Formula, Symmetry, Case, Method, Remark, Result
TlBe2F5, C2, -, ML-DFT (r2SCAN), without LO-TO splitting, highest zone-center phonon frequency 944 cm⁻¹
tetragonal CuFe2Pd, #119, -, ML-DFT (r2SCAN), -, plasma frequency 6.31 eV
triclinic lanthanum platinum borocarbide (LaPt2B2C), #2, (110)-oriented surface, ML-DFT (r2SCAN), -, surface energy 1.27 J/m²
SrLa3Ga3Rh, Pmma, -, ML-DFT (PBEsol), -, formation energy -0.57 eV per atom
trigonal V2WO6, #150, T = 300 K, ML-r²SCAN+U, -, isotopically pure lattice thermal conductivity 8.9 W/(m K)
orthorhombic BaPd2Al, #59, -, ML-DFT (r2SCAN), -, formation energy -0.75 eV per atom
triclinic CsCo(SO4)2, #2, -, ML-r²SCAN+U, -, bulk modulus 28.1 GPa
CuH26C24N6O5, P21/c, H vacancy, ML-r²SCAN with HSE06 band edges, further charges may be stable, transition level above valence band (0/-1) 2.89 eV